Rough figures, taken from calculations and perturbed at random

Task: estimate the approximate HSE06 result for interstitial Br in the +1 charge state in wurtzite BeO.
Answer: migration enthalpy (within the (0 0 1) plane) 2.33 eV

Q: What does approximate HSE06 give for the -3 state of Li substituting Zn and migrating via a Zn vacancy in ZnSe (space group F-43m) (zinc-blende) (remark: The guest and the vacancy have formal charges of one sign, so they may repel, and be kept together only by the definition)?
A: The migration enthalpy (in all three dimensions) is 0.99 eV.

Task: estimate the approximate HSE06 result for the 1NN complex of the Zr-on-Hf substitution with a single Ti atom replacing Hf in monoclinic HfO2.
Answer: 0/-1 level relative to the VBM 4.53 eV

Q: What does approximate HSE06 give for C on Si's site next to a vacancy of O in alpha-quartz SiO2 (space group P3221)?
A: The energy gain upon C_Si(0) + v_O(-1) → C_Si–v_O(-1) is 1.76 eV.

Task: estimate the approximate HSE06 result for Mg on the B site paired with the B vacancy in h-BN (remark: Mg_B–v_B(0) can rearrange into a lower defect; Mg_B–v_B(0) has rearranged away from the named sites; Mg_B–v_B(-1) has rearranged away from the named sites; Mg_B–v_B can rearrange into a lower defect).
Answer: E(0/-1) − E_VBM 1.71 eV

Task: estimate the approximate HSE06 result for aluminum replacing an yttrium atom next to a hydrogen atom at an interstitial site in C-type Y2O3.
Answer: Fermi-level-dependent binding energy at the conduction band's bottom -0.29 eV

Task: estimate the approximate HSE06 result for a V_Ca vacancy paired with interstitial H in CaF2 (space group Fm-3m) (remark: v_Ca–H_i(-3) may not be converged).
Answer: -1/-3 level, VBM-referenced 7.75 eV

Task: estimate the approximate HSE06 result for substitutional sulfur on the nitrogen sublattice paired with a Ti_Al substitution in w-AlN.
Answer: complex binding energy for total charge 0 1.72 eV

Q: What does approximate HSE06 give for the Sn_Ga-W_In pair in crystalline InGaZnO4, with Ga and Zn ordered in rows (remark: Sn_Ga–W_In(+3) can rearrange into a lower defect; Sn_Ga–W_In(+2) can rearrange into a lower defect)?
A: The (+3/+2) level measured from the valence band maximum is 2.44 eV.

Q: What does approximate HSE06 give for Sr on Hf's site next to Ti on Hf's site in HfZrO4 (space group Pc) (an ordered alloy)?
A: The reaction energy gain for Sr_Hf(-2) + Ti_Hf(-2) → Sr_Hf–Ti_Hf(-4) is -1.03 eV.

Q: What does approximate r2SCAN give for migration of interstitial F in MgO (space group Fm-3m) (rock-salt, charge +1) (remark: At the highest saddle the closed shell isn't the lowest electronic state)?
A: The activation energy for migration (in all three dimensions) is 2.83 eV.

Q: What does approximate r2SCAN give for interstitially diffusing Si in the 0 charge state in α-Al2O3?
A: The migration barrier (within the (0 0 1) plane) is 2.28 eV.

Q: What does approximate r2SCAN give for the Ta interstitial, q = +1 in GaSb (zinc-blende, unpaired electrons: 2) (remark: The search reached its limit of time before it had tried every likely hop, so a lower path is likelier than usual)?
A: The hopping barrier for long-range diffusion (in all three dimensions) is 0.96 eV.

Q: What does approximate HSE06 give for the +5 state of interstitial Ta in La2O3 (space group P-3m1) (hexagonal)?
A: The long-range migration barrier (within the (0 0 1) plane) is 1.76 eV.

Q: What does approximate HSE06 give for a single O atom replacing N next to a single H interstitial in wurtzite GaN?
A: The E_B (neutral) is 1.84 eV.

Task: estimate the approximate HSE06 result for P on Ge's site next to a vacancy of Si in zinc-blende SiGe (space group F-43m) (an ordered alloy).
Answer: 0/-1 level, VBM-referenced 1.23 eV